Estimated by a model fitted to DFT

Zr on Zn's site next to interstitial Zn in wurtzite ZnO (space group P63mc) was studied in ML-predicted DFT-HSE06, where its binding energy (positive if they attract) (Zr_Zn(+2) + Zn_i(+2) → Zr_Zn–Zn_i(+4)) equals -1.74 eV.